Approximate values: calculated results with some random noise added.

The predicted electron barrier for a CoGa3/c-BN (110) Schottky junction (remark: this method failed its lab check), using approximate r2SCAN with HSE06 band edges, is about 2.3 eV.
The approximate r2SCAN with HSE06 band edges number for the electron barrier of a ZrSi2/InAs (110) Schottky junction (remark: this method failed a lab check: a barrier's change between two contacts on one III–V crystal; this method failed a lab check: a barrier's change between two nitrides or other such compounds on Si or Ge) is about -0.3 eV.
In this work, the electron barrier for a NiAl/H-terminated diamond (111) Schottky junction (remark: this method failed its lab check) at the approximate r2SCAN with HSE06 band edges level is about 4.9 eV.
The value we adopt for the approximate r2SCAN with HSE06 band edges electron barrier of a Ho/ZnS (001) Schottky junction (remark: this method failed a lab check: a barrier's change between two contacts on one III–V crystal; this method failed a lab check: a barrier's change between two nitrides or other such compounds on Si or Ge; 4f levels left out) is about 0.8 eV.
We consider a VPd2/diamond (110) Schottky junction (remark: this method failed its lab check), for which the approximate r2SCAN with HSE06 band edges electron barrier is 4.1 eV.
Going by approximate r2SCAN+rVV10 with HSE06 band edges, the electron barrier for Ag(001) on Ga2O3(11−20) (corundum structure) should be about 0.7 eV.
Checked the approximate r2SCAN+rVV10 with HSE06 band edges electron barrier for WSe2 monolayer supported on Al (110) (remark: this method failed a lab check: a barrier's change between two contacts, against spectra) and got about 0.56 eV.
